According to ML-r2SCAN with HSE06 band edges, a film of ZrNi$_2$Si$_2$ on Si(001) (remark: this method failed a lab check) has an electron barrier of 0.5 eV.
According to ML-r2SCAN with HSE06 band edges, a film of ErSi on CdZnTe$_2$(001) (remark: this method failed a lab check; 4f levels left out) has an electron barrier of 0.5 eV.
According to ML-r2SCAN with HSE06 band edges, a film of Rh$_2$Sn on Ga$_2$AsP(001) (remark: this method failed a lab check) has an electron barrier of 1.2 eV.
According to ML-r2SCAN with HSE06 band edges, PdCu on InAs(001) (remark: this method failed a lab check) has an electron barrier of -0.3 eV.
At the ML-r2SCAN with HSE06 band edges level, a film of MoIr$_3$ on GaN(000-1) (remark: this method failed a lab check) shows an electron barrier of 1.3 eV.
At the ML-r2SCAN with HSE06 band edges level, a film of Zr$_5$Te$_4$ on GaN(000-1) (remark: this method failed a lab check) shows an electron barrier of 0.6 eV.
At the ML-r2SCAN with HSE06 band edges level, a film of ScPd$_3$ on AlN(10-10) (remark: this method failed a lab check) shows an electron barrier of 2.7 eV.
At the ML-r2SCAN with HSE06 band edges level, a film of Ni$_2$In$_3$ on ZnO(10-10) (remark: this method failed a lab check) shows an electron barrier of 0.1 eV.
According to ML-r2SCAN with HSE06 band edges, a film of TaRu on AlGaN$_2$(10-10) (remark: this method failed a lab check) has an electron barrier of 1.5 eV.
According to ML-r2SCAN with HSE06 band edges, a film of Hf$_2$Pd on O-terminated diamond(001) (remark: this method failed a lab check) has an electron barrier of 2.9 eV.
According to ML-r2SCAN with HSE06 band edges, a film of ScPt on InAlAs$_2$(001) (remark: this method failed a lab check) has an electron barrier of 0.4 eV.
At the ML-r2SCAN with HSE06 band edges level, ZrRuSi on InP(110) (remark: this method failed a lab check) shows an electron barrier of 0.3 eV.
According to ML-r2SCAN with HSE06 band edges, a film of LaPd$_3$ on BeTe(110) (remark: this method failed a lab check) has an electron barrier of 1.6 eV.
According to ML-r2SCAN with HSE06 band edges, a film of VCoSi on 3C-SiC(001) (remark: this method failed a lab check) has an electron barrier of 0.4 eV.
According to ML-r2SCAN with HSE06 band edges, ReO3 on GaN(0001) (remark: this method failed a lab check) has an electron barrier of 0.3 eV.
At the ML-r2SCAN with HSE06 band edges level, a film of Rh$_2$Sn on CdSe(000-1) (remark: this method failed a lab check) shows an electron barrier of 0.2 eV.
At the ML-r2SCAN with HSE06 band edges level, a film of TiP on β-Ga$_2$O$_3$(100) (remark: this method failed a lab check) shows an electron barrier of 0.2 eV.
According to ML-r2SCAN with HSE06 band edges, a film of TaRu on InGaP$_2$(110) (remark: this method failed a lab check) has an electron barrier of 0.8 eV.
According to ML-r2SCAN with HSE06 band edges, a film of V$_3$Sn on ZnSe(001) (remark: this method failed a lab check) has an electron barrier of 1.2 eV.
According to ML-r2SCAN with HSE06 band edges, a film of VSn$_2$ on diamond(110) (remark: this method failed a lab check) has an electron barrier of 4.2 eV.
According to ML-r2SCAN with HSE06 band edges, a film of ScNi on InAlP$_2$(001) (remark: this method failed a lab check) has an electron barrier of 0.8 eV.
According to ML-r2SCAN with HSE06 band edges, a film of VIr$_3$ on InGaAs$_2$(001) (remark: this method failed a lab check) has an electron barrier of 0.0 eV.
According to ML-r2SCAN with HSE06 band edges, WRh3 on 4H-SiC(000-1) (remark: this method failed a lab check) has an electron barrier of 1.2 eV.
According to ML-r2SCAN with HSE06 band edges, a film of Pd$_3$B on BP(001) (remark: this method failed a lab check) has an electron barrier of 1.3 eV.